ML estimates for real and hypothetical materials (not calculations)

Calculations on Sr₂GaSi₂Ge₂Ir₃ (P4/nmm, #129) with ML-r²SCAN yield an ε″ (interband, 1.25 eV) of 27.4.
Calculations on Y₂Sc₄Se₉ (P3̄c1, #165) with ML-r²SCAN and r²SCAN+rVV10 yield a refractive index n of 2.83.
Calculations on Y7ScNb8O32 (C2) with ML-r²SCAN yield a m*_DOS,h of 5.1 m_0.
With ML-r²SCAN, we obtain for LaMn₃GaN₄ (I4₁/a, #88) a magnetic moment of 0.000 μ_B/atom.